Estimates, from a fitted model

For each compound: ML-estimated bandgap [eV]; ML-estimated formation energy [eV/atom]; ML-estimated Debye θ [K]; ML-estimated shear modulus [GPa]
Y0.94Tb0.06OF | 7.02, -4.3, 470, 67
CsBi0.05Tb0.95GeS4 | 2.90, -1.5, 201, 13.9
Cd2Mn0.2Re1.8O7 | 0.58, -1.6, 388, 62
Ba2Ti0.8Ir0.2O4 | 1.49, -3.1, 327, 40.1
Ga4S7Si | 3.37, -1.0, 308, 25.1
Cs3Li6Ag2Bi3S10 | 1.70, -1.0, 209, 16.1
FeGa2.8Al0.2 | 0.40, -0.21, 400, 69
InAs0.11Sb0.89 | 0.14, -0.16, 209, 22.7
LaTa0.97Ru0.03O2N | 1.50, -2.8, 394, 94
BrCe3Os2S8 | 0.97, -1.5, 251, 31.8
Ca2Ge2MgOS6 | 3.52, -1.5, 311, 21.4
FeSb1.3In0.7S4 | 0.96, -0.47, 248, 20.3
Mg2Si0.2Pb0.8 | 0.19, -0.18, 303, 31.5
K3Fe6ClS10 [R3m] | 0.84, -0.8, 243, 13.1
H8N10 | 5.34, 0.16, 286, 5.5
Y0.67O1.92N0.08 | 3.61, -2.6, 429, 43.0
KSmP2S6.85Se0.15 | 2.78, -1.1, 227, 13.0
Ga2GeN2O2 | 3.77, -1.3, 488, 62
RbEuSe2 | 1.49, -1.8, 180, 17.1
Sm1.9Nd0.1O3 | 4.90, -3.8, 374, 58
Ni0.9In0.1O | 3.45, -1.3, 552, 82
K0.03Cu2.97PSeS3 | 2.14, -0.33, 310, 31.2
BaCr0.5S0.5O4 | 2.72, -2.5, 273, 18.6
LaAs0.92P0.08O4 | 5.69, -2.8, 431, 53
AlCsF6Mn [P-31c] | 6.94, -3.4, 325, 26.0
CaNaPdS3 | 1.60, -1.2, 274, 20.4
Fe2Sb2Se3Te2 | 0.49, -0.25, 193, 19.5
BaS0.77Te0.23 | 3.39, -2.3, 216, 23.9
NaHg2IS2 | 2.39, -0.58, 133, 10.3
Cs4Mg7SbP3 | 1.08, -0.58, 225, 15.0
Ba3Ga3N2.55Sb2.45 | 0.66, -0.73, 215, 26.9
Ga1.95Cu0.05O3 | 4.60, -2.2, 560, 79